Estimates for ideal, clean interfaces

At the ML-predicted r2SCAN+rVV10 level, a film of tetragonal TaP(001) on orthorhombic InS(100) (remark: this method failed a lab check: work of separation) shows an ideal work of separation of 3 J m⁻². According to ML-predicted r2SCAN+rVV10, Im-3m Ta(110) on Pm-3m YbIn(111) has an ideal work of separation of 2.67 J m⁻². According to ML-predicted r2SCAN+rVV10, P63/mmc ScTe(10-13) on P63/mmc CrSb(0001) has an ideal work of separation of 1.51 J m⁻². According to ML-predicted r2SCAN+rVV10, Fe(110) on HfSi(111) (FeB structure) (remark: this method has passed no lab check, and failed one on pairs that react) has an ideal work of separation of 3.8 J m⁻². According to ML-predicted r2SCAN+rVV10, Cd(0001) bonded to YVO₄(110) (remark: this method failed a lab check: a work of adhesion's change between two substrates) has an ideal work of separation of 0.47 J m⁻². According to ML-predicted r2SCAN+rVV10, a film of β-W(100) on fcc Pt(110) has an ideal work of separation of 6.09 J m⁻². According to ML-predicted r2SCAN+rVV10, a film of cubic PdCu₃(110) on tetragonal CoGa₃(100) has an ideal work of separation of 3.33 J m⁻². At the ML-predicted r2SCAN+rVV10 level, a film of tetragonal NbPd₃(001) on rhombohedral RbLaO₂(101̄4) (remark: this method failed a lab check: work of separation) shows an ideal work of separation of 1.8 J m⁻². According to ML-predicted r2SCAN+rVV10, a film of cubic AgCl(100) on tetragonal Ca₄As₂O(001) has an ideal work of separation of 1.23 J m⁻². At the ML-predicted r2SCAN+rVV10 level, a film of bcc W(110) on hexagonal TaS₂(0001) shows an ideal work of separation of 2.22 J m⁻². According to ML-predicted r2SCAN+rVV10, a film of hexagonal Tm(101̄0) on cubic LiBr(100) (remark: this method failed a lab check: work of separation) has an ideal work of separation of 0.56 J m⁻². At the ML-predicted r2SCAN+rVV10 level, a film of hexagonal NdGa₂(0001) on orthorhombic Cu₃Sn(100) shows an ideal work of separation of 2.39 J m⁻². According to ML-predicted r2SCAN+rVV10, a film of zinc-blende AlSb(111)B on trigonal CaI₂(0001) has an ideal work of separation of 0.17 J m⁻². According to ML-predicted r2SCAN+rVV10, a film of cubic ScAl₃(110) on rhombohedral InF₃(011̄2) (remark: this method failed a lab check: work of separation) has an ideal work of separation of 1.93 J m⁻². According to ML-predicted r2SCAN+rVV10, a film of rhombohedral NdAlO₃(101̄4) on cubic ZnS(110) has an ideal work of separation of 0.89 J m⁻². According to ML-predicted r2SCAN+rVV10, Pt(001) bonded to YB-terminated YB₂(112̄1) (remark: this method has passed no lab check, and failed one on pairs that react) has an ideal work of separation of 4.65 J m⁻². According to ML-predicted r2SCAN+rVV10, a film of tetragonal Sr₄P₂O(001) on cubic RbBr(100) has an ideal work of separation of 0.65 J m⁻². At the ML-predicted r2SCAN+rVV10 level, a film of rhombohedral Ni₃S₂(101̄1) on cubic RuS₂(100) (remark: this method failed a lab check: work of separation) shows an ideal work of separation of 1.76 J m⁻². According to ML-predicted r2SCAN+rVV10, P42/nmc ZrO2(101) on I41/a SrMoO4(101) has an ideal work of separation of 0.82 J m⁻². At the ML-predicted r2SCAN+rVV10 level, a film of stannite Cu₂CdGeTe₄(110) on rhombohedral CsGeI₃(112̄0) shows an ideal work of separation of 0.3 J m⁻². According to ML-predicted r2SCAN+rVV10, a film of cubic Ir(100) on tetragonal CaO₂(001) (remark: this method failed a lab check: work of separation) has an ideal work of separation of 3.36 J m⁻². At the ML-predicted r2SCAN+rVV10 level, Im-3m Ta(110) on Pbam Bi2Al4O9(010) (remark: this method failed a lab check: work of separation) shows an ideal work of separation of 2.02 J m⁻². According to ML-predicted r2SCAN+rVV10, Cmcm TiSi2(010) on P21/m TaSe3(10-2) has an ideal work of separation of 1.85 J m⁻². At the ML-predicted r2SCAN+rVV10 level, a film of rutile IrO₂(101) on tetragonal Pd₄Se(100) shows an ideal work of separation of 2.12 J m⁻². At the ML-predicted r2SCAN+rVV10 level, I4/mmm Pt2Si(112) on P63/mmc TlInS2(0001) (remark: this method failed a lab check: work of separation) shows an ideal work of separation of 0.77 J m⁻². At the ML-predicted r2SCAN+rVV10 level, a film of cubic Pd₁₃Te₃(100) on cubic NbO(100) shows an ideal work of separation of 3.64 J m⁻². According to ML-predicted r2SCAN+rVV10, a film of rhombohedral Sr₂NI(101̄4) on cubic BaSnO₃(110) has an ideal work of separation of 0.9 J m⁻². At the ML-predicted r2SCAN+rVV10 level, a film of hexagonal C(0001) on cubic TiW(111) [bcc (111)] shows an ideal work of separation of 1.68 J m⁻². At the ML-predicted r2SCAN+rVV10 level, a film of rhombohedral Y₂C(0001) on tetragonal CdZnTe₂(001) [zincblende (100)] (remark: this method failed a lab check: work of separation) shows an ideal work of separation of 1.91 J m⁻². At the ML-predicted r2SCAN+rVV10 level, a film of tetragonal Sr₂Nb₅O₉(001) on fcc Ag(100) shows an ideal work of separation of 1.16 J m⁻². At the ML-predicted r2SCAN+rVV10 level, Fm-3m Ir(111) on I4/mmm MoSi2(110) shows an ideal work of separation of 5.17 J m⁻². According to ML-predicted r2SCAN+rVV10, a film of rutile RuO₂(101) on tetragonal Ag₄SiO₄(110) (remark: this method failed a lab check: work of separation) has an ideal work of separation of 1.12 J m⁻².